Estimates for ideal, clean interfaces

ML-predicted r2SCAN+rVV10 gives C2/m TaSb2(10-1) on Pmn21 Cu2ZnSiS4(010) (remark: this method failed a lab check: work of separation) a work of separation (WoS) of 0.36 J m⁻². ML-predicted r2SCAN+rVV10 gives a monoclinic Ca3V2O8 (201)/orthorhombic Rb2P3 (111) stack a work of separation (WoS) of 0.58 J m⁻². ML-predicted r2SCAN+rVV10 gives Pm-3m HfIr3(100) on P6/mmm YSi2(10-10) a work of separation (WoS) of 6.74 J m⁻². ML-predicted r2SCAN+rVV10 gives a rhombohedral LaAlO3 (0001)/orthorhombic GdAlO3 (110) stack a work of separation (WoS) of 4.42 J m⁻². ML-predicted r2SCAN+rVV10 predicts that Cmcm TiSi2(001) on Cmcm Nb2B3(010) has a work of separation (WoS) of 3.79 J m⁻². ML-predicted r2SCAN+rVV10 gives a cubic Nb3Pt (110)/hexagonal Mn5Ge3 (10-10) stack a work of separation (WoS) of 3.91 J m⁻². ML-predicted r2SCAN+rVV10 gives Hf (0001) on a NiSi2 (111) (fluorite type) substrate (remark: this method has passed no lab check, and failed one on pairs that react) an interfacial cleavage energy of 3.67 J m⁻². ML-predicted r2SCAN+rVV10 predicts that Mo (110) on an IrSi (011) (MnP type) substrate (remark: this method has passed no lab check, and failed one on pairs that react) has an interfacial cleavage energy of 4.19 J m⁻². ML-predicted r2SCAN+rVV10 predicts that a cubic HfW2 (100)/pyrite-type PdAs2 (100) stack has a work of separation (WoS) of 3.8 J m⁻². ML-predicted r2SCAN+rVV10 predicts that Pmmn Cu3Al(021) on I4/mcm TlInSe2(110) (remark: this method failed a lab check: work of separation) has a work of separation (WoS) of 1.33 J m⁻². ML-predicted r2SCAN+rVV10 gives Pm-3m MgPd(100) on Fm-3m CaTe(100) (remark: this method failed a lab check: work of separation) a work of separation (WoS) of 1.53 J m⁻². ML-predicted r2SCAN+rVV10 gives Pm-3m TiIr3(111) on P63/mmc Mg(0001) a work of separation (WoS) of 3.19 J m⁻².